{"formula": "Cs3Ag4IrS5", "sg": "R-3m", "xc": "ML-r²SCAN", "shear sound velocity [km s⁻¹]": 1.31}